Estimates, from a fitted model

For each compound: ML-estimated band gap energy [electron volts]; ML-estimated Debye temperature Θ_D [K]; ML-estimated melting point [kelvins]
Ca3B6O11F2 is 7.5 620 1499
HgAg9GeAsSe10 is 1.0 150 866
InBa2AsSe5 (No. 36) is 2.0 200 1139
As3.75P1.25IO7 is 3.7 240 711
CoScO2 is 2.6 520 2154
BiKTe2O6 is 3.2 230 1044
MgPrAsO is 2.0 360 2001
Cs1.7Rb0.3TiCl6 is 2.5 150 821